Estimates, from a fitted model

compound | ML-estimated dielectric constant ε_∞
silver monohydride (AgH), 7.6
CoI3, 6.2
GaP0.98Bi0.02, 9.3
scandium triiodide (ScI3), 4.79
Hf0.92Y0.08O1.9 (Fm-3m), 4.53
O0.6Sn2As1.6P0.4, 13.6
CuGa0.85In0.15Se2 (I-42d), 7.8
CaTeS3 (P21/m), 6.6
GaBiSO2, 6.6
Cs2BiCdI4Br3, 4.39
NaTa2N5, 8.7
AsRhF6, 3.14
KV2O5, 4.07
Ni2.88Zn0.12P2O8, 3.09
MnNiO2F2, 4.08
cadmium tellurate (CdTeO4), 3.77